Estimates, from a fitted model

Columns: ML-estimated average volume per atom [Å^3]; ML-estimated Debye temperature [K]; ML-estimated total thermal conductivity [W/(m K)]
CsF4Ga, 16.83, 263, 1.7
Cu1.88Mn0.74Fe0.38BY0.01O4.99 (P21/c), 10.28, 444, 3.3
HfZn3S2Cl6, 24.3, 193, 1.0
Rb6TmGaSn8Au4, 33.0, 154, 0.62
SmTlMo2S8, 24.4, 206, 1.2
NiNb3Se6, 19.41, 263, 2.2
ZrP2O9, 14.33, 448, 5.2
Ca2Co12Sb7, 16.02, 323, 2.8
Na3Mn2, 27.5, 216, 14
GeH3Br, 17.41, 159, 2.1
Er2TeSe2, 29.4, 200, 2.0
Ba7Al4Se13, 30.1, 193, 0.77
ZnH2OCl2, 16.29, 238, 1.3
Eu2Pb2O7, 14.12, 351, 2.4
Li2RhSe, 14.81, 308, 20
K2Al2As3, 26.5, 249, 2.4